| Compound | Space group | System | Theory | Remark | Result |
|---|---|---|---|---|---|
| Bi$_{2}$Al$_{4}$O$_{9}$ (010)/Cu$_{2}$ZnSiS$_{4}$ (010) heterointerface | - | - | ML-r2SCAN+rVV10 with HSE06 band edges | - | E$_{v}$(Bi$_{2}$Al$_{4}$O$_{9}$) - E$_{v}$(Cu$_{2}$ZnSiS$_{4}$) -1.56 eV |
| Pt3CTe | Pc | (101) surface | ML-r²SCAN | - | work function 4.81 eV |
| bilayer of NiClSe | - | - | ML-r2SCAN+rVV10 | this method failed a lab check | interlayer separation energy 0.319 J m⁻² |
| monoclinic W$_{2}$V$_{4}$C$_{3}$As$_{3}$ | C2/c | - | ML-r²SCAN | - | predicted band gap 0.00 eV |
| a-In$_{3}$Se$_{7}$ | - | - | ML-r2SCAN+rVV10 | a learned potential made the glass | elastic modulus 27.3 GPa |
| Sc (0001) deposited on K-terminated KMgF$_{3}$ (001) | - | - | ML-r2SCAN+rVV10 with HSE06 band edges | - | barrier height Φ$_{Bn}$ 2.25 eV |
| bilayer SbAsO3 | - | - | ML-r2SCAN+rVV10 | this method failed a lab check | interlayer separation energy 0.358 J m⁻² |
| La3NiInSe7 | P63 | - | ML-r²SCAN | - | bulk modulus B$_{0}$ 49.3 GPa |
| monoclinic Ca$_{4}$LaO$_{10}$B$_{3}$ | Cm | F$_{O}$, in the growth regime where the defect forms most readily | ML-r2SCAN with HSE06 band edges | further charges may be stable | E$_{form}$ (E$_{F}$ at midgap) -0.03 eV |
| amorphous Zr67Ti19Ta9Si5 | - | - | ML-r²SCAN | a learned potential made the glass | density 6.88 g cm⁻³ |
| tetragonal TiO$_{4}$Te | I-4 | - | ML-r2SCAN+U | without LO-TO splitting | ω$_{max}$(Γ) 846 cm^-1 |
| cubic La | Fm-3m | magnesium dissolved at low concentration | ML-r²SCAN | - | heat of solution with respect to the pure elemental solute -0.06 eV |
| MgPd/AlGaAs$_{2}$ (001) Schottky contact | - | - | ML-r2SCAN with HSE06 band edges | this method failed a lab check | barrier height Φ$_{Bn}$ 0.89 eV |
| monoclinic MnMg$_{3}$S$_{4}$ | P2/c | (111) surface plane, from the bulk band edges | ML-r²SCAN | - | valence band maximum below the vacuum level 5.05 eV |
| MgAu (100)/NaInS$_{2}$ (10-14) | - | - | ML-r2SCAN+rVV10 with HSE06 band edges | this method failed a lab check | barrier height Φ$_{Bn}$ 0.29 eV |
| amorphous Si36Sr33Al31 oxide | - | - | ML-r²SCAN | a learned potential made the glass | predicted E$_{g}$ (with band tails) 4.23 eV |
| hexagonal BeTe | P6$_{3}$mc | Rb$_{Be}$, in the growth regime where the defect forms most readily | ML-r2SCAN with HSE06 band edges | further charges may be stable | E$_{form}$ (E$_{F}$ at midgap) 2.97 eV |
| Ni alloyed with Rh (T = 500 K) | - | - | ML-r²SCAN | - | grain boundary segregation free energy -0.26 eV |
| BaSi(ScN2)2 | P63mc | - | ML-r²SCAN | - | clamped-ion dielectric permittivity ε(∞) 6.60 |
| a-Si–Ta–Y–O (21.5 at.% Si, 9 at.% Ta, 1.6 at.% Y and 67.9 at.% O) | - | - | ML-r²SCAN | a learned potential made the glass | predicted E$_{g}$ (with band tails) 4.07 eV |
| cubic MgSmCsSe$_{3}$ | I4$_{1}$32 | - | ML-r²SCAN | - | high-frequency dielectric constant ε$_{∞}$ (r2SCAN) 4.65 |
| tetragonal YIO$_{4}$ | I4$_{1}$/a | - | ML-r²SCAN | - | hole effective mass m$_{h}$* 3.23 m₀ |
| monoclinic AlLa$_{2}$N$_{3}$ | C2/c | Al$_{La}$ | ML-r2SCAN with HSE06 band edges | further charges may be stable | (+1/0) defect level above the top of the valence band 0.24 eV |
| orthorhombic BeSiAsP | I2$_{1}$2$_{1}$2$_{1}$ | (011) surface plane, from the bulk band edges | ML-r²SCAN | - | valence band maximum below the vacuum level 5.02 eV |